In place of calculations or measurements, all entries below give a machine-learned model's estimate of what the named method would yield. Some random noise has been added.

The ML-estimated r2SCAN+rVV10 number for the work of separation (relaxed separated slabs minus the joined interface, per unit area, with the impurity on its preferred side) of NiAl(110)/VB(101) (CrB structure) with 1.2e15 atoms/cm² of O between film and substrate (remark: this method has passed no lab check, and failed one on pairs that react) is 1.1 J/m².
The ML-estimated HSE06 result for the pair dissociation energy (energy needed to split the neutral pair into isolated neutral defects) of Ca substituting for Ge and the Fe-on-Ge substitution in adjacent positions in the SiGe, ordered as zinc blende (the real alloy is random) lattice is 1.4 eV.
The ML-estimated HSE06 result for the vacancy-dopant cluster binding energy (amount by which the neutral cluster lies below all its isolated neutral parts) of a cluster of one S and one Se substituted next to a vacancy in Si is 5.8 eV.
With ML-estimated HSE06, the association energy (energy released on pairing, with all species neutral) for one Cr atom in an interstitial position and Mg occupying one Zn site on neighbouring sites in wurtzite ZnO is about 0.91 eV.
The short answer is that the ML-estimated HSE06 defect-defect binding energy for the first-neighbour pair formed by the Na interstitial and Ca substituting for Si in orthorhombic Si2N2O (remark: all defects neutral) is 6.2 eV.
Using ML-estimated r2SCAN, we find that the relaxed interfacial work of separation for MgF2(101) (rutile structure) covered first with Mg at an areal density of 11.8 nm^-2 and then with Be(0001) (remark: not checked against measurements) is 0.2 J/m².
The ML-estimated HSE06 number for the defect-pair binding energy of one Na atom in an interstitial position and La on the Si sublattice in adjacent positions in the SiGe, ordered as zinc blende (the real alloy is random) lattice (remark: all defects neutral) is 2.33 eV.
ML-estimated r2SCAN predicts the segregation energy per atom (most stable interface position minus a position inside the semiconductor) for the Ir2Si/Ge(111) interface with C at an interstitial site (remark: an idealized interface) to be -2.05 eV.
Based on ML-estimated r2SCAN, the segregation energy (negative when the best interface site is more stable than a site inside the semiconductor) for a single Ta interstitial at the Si(110) face beneath a layer of ScGe (remark: an idealized interface) is estimated at -3.4 eV.
For the segregation energy (dopant energy at the best interface site minus that inside the semiconductor) of a substitutional Al atom at the interface that Si(001) forms with Pd3B (remark: an idealized interface), ML-estimated r2SCAN yields about -1.9 eV.
For rutile SnO2 containing Cl on the O sublattice and an interstitial Al atom as nearest neighbours, the binding energy (cost of moving the two defects far apart, all species neutral) expected from ML-estimated HSE06 is about -0.8 eV.
Going by ML-estimated HSE06, the binding energy (neutral pair relative to its separate neutral parts, positive if bound) for a complex of substitutional Ag on the Si site and an interstitial vanadium atom at nearest-neighbour separation in β-Si3N4 should be 8.20 eV.
Entry for the Rh(001)/spinel-type MgGa2O4(001) interface with S impurities at 7.2e14 cm⁻² (remark: not checked against measurements): ML-estimated r2SCAN relaxed work of adhesion = 0.0 J/m².
The ML-estimated r2SCAN prediction for the relaxed film-substrate work of separation of the Tl(0001)/delafossite-type PtCoO2(11-20) boundary decorated with a sheet density of 1.0e15 C atoms per cm² (remark: not checked against measurements) is about 0.0 J/m2.
ML-estimated r2SCAN predicts the interface segregation energy (referenced to the dopant inside the semiconductor, negative if the best interface site attracts it) for As occupying one Si site at the interface that Si(111) forms with La4Rh3 (remark: an idealized interface) to be about -1.40 eV.
The segregation energy (energy change on moving the dopant from inside the semiconductor to its most stable interface site) that ML-estimated r2SCAN assigns to a substitutional S atom at the interface between Er3Si5 and Ge(110) (remark: an idealized interface) is -3.8 eV.
For the CuPd(110)/tugarinovite-type WO2(100) stack with Cl at a dose of 2.7e14 cm^-2 between the layers (remark: not checked against measurements), we find the ML-estimated r2SCAN relaxed separation energy per unit area to be 0.4 J/m².
